Provenance: each value below was estimated by a machine-learned model emulating the named method, and none was calculated or measured. Some random noise has been added.

As for the O–Nb complex (O_i–Nb_Si) in diamond cubic silicon (Fd-3m, #227), the pairing energy for neutral defects (energy cost of separating the pair) with ML-predicted HSE comes out at 1.87 eV.
Using ML-predicted HSE, we find that the pair binding energy (neutral pair from neutral constituents, energy released on pairing) for a phosphorus monovacancy next to a gold substitutional on indium in zinc-blende InP is 1.7 eV.
The ML-predicted r²SCAN data give the interfacial work of separation (both surfaces relaxed, impurity retained by the one that binds it more strongly) for the In(101)/HfC(001) stack with 5.1 S atoms per square nanometre between the layers (remark: not checked against measurements) as about 0.4 J/m2.
For Pd(001) deposited over H at an areal density of 6.3 nm^-2 on BaO-terminated BaTiO$_{3}$(001) (remark: this method failed a lab check: a work of adhesion's change between two substrates), ML-predicted r2SCAN+rVV10 gives the relaxed work of adhesion as 1.17 J/m2.
The ML-predicted HSE number for the cumulative binding energy of a vacant site bordered by one Al and three Sn in substitutional positions in diamond-cubic germanium (Fd3̄m, no. 227) (remark: all defects neutral) is 2.1 eV.
We consider the (Tiᵢ + Nᵢ) complex in Si₂N₂O (Cmc2₁), for which the ML-predicted HSE complex binding energy (isolated defects minus complex) for neutral pair from neutral constituents is 5.6 eV.
ML-predicted HSE | a defect pair in ML WS$_{2}$ with N occupying one S site next to an added Ru atom on top of the layer (remark: all defects neutral) | binding energy | about 2.94 eV
The entry for an extra Co atom between lattice sites placed at the Y$_{5}$Ge$_{3}$-on-Si(100) interface (remark: an idealized interface) records the ML-predicted r²SCAN solute segregation energy (energy with the dopant at its preferred interface site less that with it in the semiconductor) as -1.73 eV.
Property: binding energy of the complex (> 0 is attractive) for neutral pair from neutral constituents; system: the (Se_Ge + B_i) complex in α-germanium; ML-predicted HSE value: 2.5 eV.
If you need the best-site segregation energy for interstitial Al at an interface site in the ScAl$_{3}$/Si(110) stack (remark: an idealized interface), ML-predicted r²SCAN gives about -2.68 eV.
ML-predicted HSE pair binding energy (> 0 is attractive) for neutral defects for the carbon–ruthenium complex (C_Ca–Ru_i) in cubic CaF2: 5.1 eV.
Method: ML-predicted HSE; property: pairing energy (neutral pair from neutral constituents, energy cost of separating the pair); structure: Al on Si's site next to interstitial W in zinc-blende SiGe (F-43m, an ordered alloy); value: 1.43 eV.
